crystal; space group; theory; reflectivity (633 nm) [%]
Cu6Ni2BiPd3; I4mm; ML-r2SCAN; 64.7
Ti8Ga8FeCo7Ni8; F-43m; ML-r2SCAN; 51.3
Y2Rh4La3Sb; P-4m2; ML-r2SCAN; 51.0
Sc4PTe3; Cmmm; ML-r²SCAN+rVV10; 29.1
Fr2HgI; Cmcm; ML-r²SCAN+rVV10; 13.8
Ru5ScP2; I4/mcm; ML-r2SCAN; 58.5
Y3Au7Ga4; C2/m; ML-r2SCAN; 60.2
MgPdInSn; P3m1; ML-r2SCAN; 64.1
RhZn4; C2/c; ML-r2SCAN; 55.7
Mg3TiAl20Rh8; P-6m2; ML-r2SCAN; 56.1
LaNb2N3; Immm; ML-r2SCAN; 50.3
La2IrPd3B4; P-4m2; ML-r2SCAN; 47.9
K3LaIn12; Im-3m; ML-r2SCAN; 74.0
Tb5Zr5Fe2C12; Fm-3m; ML-r2SCAN; 45.6
YGeAl2; P4/mmm; ML-r²SCAN+rVV10; 63.5
Rh3Bi2Sb; Cmc21; ML-r2SCAN; 55.9